Calculated results with some random noise added

Compound & Symmetry & Case & Theory & Remark & Result \\
\hline
alpha-quartz GeO2 & P3121 & N on O's site next to Si on Ge's site & approximate hybrid DFT (HSE06) & the host may rearrange around N_O–Si_Ge(+2) & charge-state transition level (2+/+) referenced to the VBM 1.57 eV \\
4H-SiC & P6₃mc & defect pair of a substitutional sulfur impurity at the carbon site and a substitutional vanadium impurity at the silicon site & approximate hybrid DFT (HSE06) & - & charge-state transition level (2+/+) under the CBM 2.54 eV \\
zinc blende AlAs & F-43m & Si_Al–V_Al complex & approximate hybrid DFT (HSE06) & Si_Al–v_Al can rearrange into a lower defect; v_Al can rearrange into a lower defect & E_bind for (Si_Al–V_Al)′ formed from Si_Al• + V_Al′′ (positive if bound) 1.09 eV \\
ZrO2 & P21/c & Ru migration by the interstitial mechanism, monoclinic, charge +4, unpaired electrons: 2 & approximate DFT (r2SCAN) & - & migration energy along [1 0 1] 2.89 eV \\
w-AlN & - & Ge_Al–Li_Al complex & approximate hybrid DFT (HSE06) & - & charge-state transition level (+/0) referenced to the VBM 0.42 eV \\
HfO₂ & Pca2₁ & V_O & approximate hybrid DFT (HSE06) & - & charge-state transition level (2+/+) referenced to the VBM 3.94 eV \\
zinc-blende GaAs & F-43m & Se on As's site next to a vacancy of Ga & approximate hybrid DFT (HSE06) & - & charge-state transition level (0/-) under the CBM 1.19 eV \\
rhombohedral LaAlO₃ & - & interstitial carbon (Cᵢ) diffusion, q = -2 & approximate DFT (r2SCAN) & - & 3D migration barrier 1.72 eV \\
La2O3 & P-3m1 & Mn migration by the interstitial mechanism, hexagonal, charge +3, unpaired electrons: 4 & approximate DFT (r2SCAN) & The lowest form's or the saddle's largest moves, in the smaller cell and then in HSE06, add up to over 0.8 Å, so HSE06's value is less sure & migration energy in the (0 0 1) plane 1.07 eV \\
InGaZnO4 & P2/m & Al on Zn's site next to Sn on Ga's site, an ordered alloy & approximate hybrid DFT (HSE06) & - & E_bind for neutral defects (positive if bound) -0.05 eV \\
c-Si & - & N_Si–Fᵢ complex & approximate hybrid DFT (HSE06) & - & E_bind for neutral defects (positive if bound) 2.39 eV \\
bixbyite In₂O₃ & Ia-3 & Ge_In–W_In complex & approximate hybrid DFT (HSE06) & - & E_bind for EF = Ev + Eg/2 (positive if bound) -0.86 eV \\
low quartz (SiO₂) & - & Al_Si–Mg_Si complex & approximate hybrid DFT (HSE06) & Al_Si–Mg_Si(-3) may not be converged & charge-state transition level (2-/3-) referenced to the VBM 4.88 eV \\
beta-Ga₂O₃ & - & Hf_Ga–N_O complex & approximate hybrid DFT (HSE06) & - & charge-state transition level (3+/2+) referenced to the VBM 0.59 eV \\
2H-WS₂ & P6₃/mmc & V_W–Hᵢ complex & approximate hybrid DFT (HSE06) & - & E_bind for (V_W–Hᵢ)× formed from V_W′ + Hᵢ• (positive if bound) 1.72 eV \\
zincite (ZnO) & - & Al_Zn–V_O complex & approximate hybrid DFT (HSE06) & - & E_bind for (Al_Zn–V_O)••• formed from Al_Zn• + V_O•• (positive if bound) -1.05 eV \\